Surrogate-model predictions

Crystal	Method	Remark	W_sep [J/m²]
rutile-type IrO2(100)/cubic LaRu2(110) stack	ML-estimated r2SCAN+rVV10	-	4.44
tetragonal TiAl(101)/orthorhombic MoO3(100) stack	ML-estimated r2SCAN+rVV10	this method failed a lab check: work of separation	3.32
rhombohedral HgIn(01-12)/monoclinic Cu6Sn5(100) stack	ML-estimated r2SCAN+rVV10	-	1.36
cubic InSb(110)/stannite-type Cu2CdSnTe4(001) stack	ML-estimated r2SCAN+rVV10	-	0.37
oP10-CrB4(100)/cubic RuS2(100) stack	ML-estimated r2SCAN+rVV10	this method failed a lab check: work of separation	3.24
fluorite-type PtIn2(110)/monoclinic Ga4GeO8(001) stack	ML-estimated r2SCAN+rVV10	this method failed a lab check: work of separation	1.26
NaCl-type PaAs(100)/cubic LuMg(100) stack	ML-estimated r2SCAN+rVV10	-	2.2
fcc Cu(110)/orthorhombic TiSi(001) stack	ML-estimated r2SCAN+rVV10	-	2.89
orthorhombic RuB2(100)/β-DyH2(110) stack	ML-estimated r2SCAN+rVV10	-	2.19
corundum-structured Ga2O3(11−20)/Ca(001) interface	ML-estimated r2SCAN+rVV10	this method failed a lab check: a work of adhesion's change between two substrates	2.45
Fd-3m Ti2C(100) on F-43m GaN(100)	ML-estimated r2SCAN+rVV10	this method failed a lab check: work of separation	4.44
R-3c Ni3C(10-14) on I4/mmm Mn2Au(103)	ML-estimated r2SCAN+rVV10	-	3.38
orthorhombic ScSi(010)/orthorhombic CoGe2(111) stack	ML-estimated r2SCAN+rVV10	-	2.19
bct In(001)/cubic SrHg(110) stack	ML-estimated r2SCAN+rVV10	-	1.37
CsCl-type HoRh(100)/cubic GaP(100) stack	ML-estimated r2SCAN+rVV10	this method failed a lab check: work of separation	3.53
PtSi(210)/Pt(111) interface	ML-estimated r2SCAN+rVV10	this method has passed no lab check, and failed one on pairs that react	3.48
orthorhombic Ca2Si(100)/hexagonal CdSe(0001)A stack	ML-estimated r2SCAN+rVV10	-	1.16
trirutile-type MgTa2O6(100)/tetragonal NiF2(100) stack	ML-estimated r2SCAN+rVV10	-	2.42
Pm-3m TmIn3(100) on C2/m Sc2Si2O7(110)	ML-estimated r2SCAN+rVV10	this method failed a lab check: work of separation	1.06
cubic CaS(100)/trigonal SiO2(10-10) stack	ML-estimated r2SCAN+rVV10	-	1.44
Nb(110) on LaInO3(010) (orthorhombic perovskite structure)	ML-estimated r2SCAN+rVV10	this method failed a lab check: a work of adhesion's change between two substrates	3.38
monoclinic TaSb2(10-1)/cubic Fe(110) stack	ML-estimated r2SCAN+rVV10	-	2.52
tetragonal SnF4(001)/cubic antiperovskite Na3OCl(100) stack	ML-estimated r2SCAN+rVV10	-	0.66
orthorhombic CsS(101)/cubic InAs(110) stack	ML-estimated r2SCAN+rVV10	-	0.48